Approximate values from a learned model (not first-principles results):

Calculations on the (001) surface of tetragonal ZrPt$_6$Ag [P4/mmm, No. 123] with ML-r2SCAN yield an adsorption energy of F by r2SCAN of 0.16 eV.
Calculations on the (100) surface of monoclinic KFe$_2$F$_7$ [P2$_1$/c, No. 14] with ML-r2SCAN+U yield an ionization potential of 8.53 eV.
With ML-r2SCAN, we obtain for tetragonal PtAuSn$_4$ [P4/mmm, No. 123] a shear modulus of 17.4 GPa.
Calculations on tetragonal Ca$_8$NiPdAu [P4/mmm, No. 123] with ML-r2SCAN yield a plasma frequency of 3.02 eV.
With ML-r2SCAN, we obtain for orthorhombic Sb$_2$TeSe$_2$ [Pnma, No. 62] an electronic permittivity of 24.6.
With ML-r2SCAN+rVV10, we obtain for trigonal RbAgGa$_2$Cl$_8$ [P-3, No. 147] a hole mass of 7.4 m_e.
Calculations on monoclinic Cu$_2$Nb$_4$O$_{11}$ [Cc, No. 9] with ML-HSE06 yield an electronic permittivity of 5.82.
With ML-r2SCAN+rVV10, we obtain for rhombohedral Ra$_2$Sn$_3$N$_3$ [R-3m, No. 166] a shear modulus of 21.1 GPa.